Machine-learning estimates, not calculations

Q: What does ML-HSE06 give for the Hf_Ge-In_Ge pair in rutile GeO2?
A: The binding energy (positive if they attract) (between neutral defects) is 0.1 eV.

Q: What does ML-predicted HSE06 give for Si(i)^+2 in AlN (wurtzite)?
A: The migration energy is 1.39 eV.

Task: estimate the surrogate HSE06 result for a complex of Sn on the Hf site and a Sr_Hf substitution in polar orthorhombic HfO2 (remark: shallow levels aren't counted).
Answer: -2/-4 charge-state transition energy above the VBM 4.93 eV

Task: estimate the estimated HSE06 result for a nearest-neighbor pair of a Cr atom at an interstitial site and a Si_Al substitution in θ-Al2O3.
Answer: binding energy (positive if they attract) (Si_Al(+1) + Cr_i(+2) → Si_Al–Cr_i(+3)) -1.01 eV

Q: What does ML-HSE06 give for a nearest-neighbor pair of K on the Cu site and I substituting for O in Cu2O (Pn-3m)?
A: The energy gain upon I_O(-1) + K_Cu(0) → I_O–K_Cu(-1) is 0.22 eV.

Q: What does surrogate HSE06 give for a vacancy on the Ga site beside an As atom occupying an O site in InGaZnO4 (P2/m) (an ordered alloy) (remark: shallow levels aren't counted)?
A: The E_C − ε(+2/+1) is 1.25 eV.

Task: estimate the surrogate HSE06 result for Al on Zr's site next to C on Zr's site in monoclinic ZrO2.
Answer: neutral-state association energy 0.98 eV

Q: What does ML-estimated r2SCAN give for Sn on the C site paired with a C vacancy, q = +2 in SiC (F-43m) (3C)?
A: The migration barrier is 6.51 eV.

Q: What does surrogate HSE06 give for Ba on the Zr sublattice adjacent to Na substituting for Zr in Hf0.5Zr0.5O2 in hafnia's polar orthorhombic form, with Hf and Zr in alternate (001) planes?
A: The neutral complex dissociation energy is 1.42 eV.

Task: estimate the ML-estimated r2SCAN result for Nb_i in the +1 charge state in SiGe, ordered as zinc blende (the real alloy is random).
Answer: migration barrier 1.83 eV

Q: What does ML-predicted HSE06 give for Ti at a site normally held by La immediately neighbouring a single Ba atom replacing Al in rhombohedral LaAlO3 (remark: shallow levels aren't counted)?
A: The +2/+1 level below the conduction band minimum is 4.33 eV.

Q: What does surrogate HSE06 give for sodium substituting for indium beside a magnesium atom occupying an indium site in zinc-blende InP?
A: The binding energy for Mg_In(-1) + Na_In(0) → Mg_In–Na_In(-1) is 0.22 eV.

Task: estimate the ML-HSE06 result for Ta on Mo's site next to Ta on Mo's site in 2H-MoS2 (P63/mmc).
Answer: energy lowering upon pairing, Ta_Mo(-1) + Ta_Mo(-1) + h⁺ → Ta_Mo–Ta_Mo(-1) -0.18 eV

Q: What does ML-HSE06 give for a vacant B site next to the Zn-on-B substitution in zinc-blende BAs (remark: shallow levels aren't counted)?
A: The ε(-2/-3) referenced to the valence band edge is 1.58 eV.

Q: What does ML-estimated HSE06 give for In replacing a Ga atom paired with a vacancy on the Ga site in hexagonal GaN?
A: The binding energy (positive if they attract) (In_Ga(0) + v_Ga(-3) → In_Ga–v_Ga(-3)) is 0.09 eV.

Task: estimate the ML-estimated HSE06 result for the In_Hf-Zr_Si complex in hafnon (HfSiO4) (remark: shallow levels aren't counted).
Answer: transition level above valence band (0/-1) 0.68 eV

Q: What does ML-HSE06 give for Fe at a site normally held by Zn as a nearest neighbour of a single Ag atom replacing Zn in wurtzite ZnO (P63mc) (remark: shallow levels aren't counted)?
A: The transition level above valence band (0/-1) is 2.32 eV.

Task: estimate the surrogate HSE06 result for the Cl_i-Na_i pair in zinc-blende ZnS (remark: shallow levels aren't counted).
Answer: (+1/0) level measured from the valence band maximum 0.69 eV

Task: estimate the ML-predicted HSE06 result for the Ca-on-Ga substitution as a nearest neighbour of C at a site normally held by Sb in zinc-blende GaSb.
Answer: binding energy evaluated at the conduction band's bottom 0.31 eV

Task: estimate the surrogate r2SCAN result for Ga migration by the vacancy mechanism in Pt (Fm-3m) (fcc, on Pt's site, paired with a vacancy of Pt).
Answer: energy barrier for diffusion (excluding formation) 1.2 eV

Task: estimate the ML-predicted r2SCAN result for interstitially diffusing Cr with charge +2 in CaF2 (Fm-3m) (fluorite-type).
Answer: kinetic barrier to long-range diffusion 2.06 eV

Q: What does ML-estimated HSE06 give for the nearest-neighbour configuration of Sn occupying one Si site and one Br atom in place of a host O atom in alpha-quartz SiO2 (P3221)?
A: The binding energy of the -1 complex is 1.81 eV.

Q: What does ML-estimated HSE06 give for a complex of Ti at a site normally held by Si and Lu occupying one Si site at nearest-neighbour separation in β-Si3N4?
A: The binding energy (positive if they attract) (Lu_Si(0) + Ti_Si(0) → Lu_Si–Ti_Si(0)) is 0.23 eV.

Task: estimate the surrogate HSE06 result for the Al_Y-As_O pair in bixbyite Y2O3 (remark: shallow levels aren't counted).
Answer: ε(+5/+3) referenced to the valence band edge 1.16 eV